Ba₂Sr₅Ca₃Cu₅As₁₀ (I4/mmm, tetragonal) by ML-DFT (r2SCAN) -> elastic stiffness C11 106 GPa
NiMo₂O₇ (P2₁, monoclinic) by ML-DFT (r2SCAN) -> longitudinal piezoelectric d constant maximised over direction 12.7 pC/N
SrGePdP₂ (I4̄m2, tetragonal) by ML-DFT (r2SCAN) -> smallest principal Drude plasma energy ħω_p 2.47 eV
Mg₂AlSbO₆ (R3, rhombohedral) by ML-r2SCAN shifted to the HSE06 gap -> long-wavelength birefringence 0.0107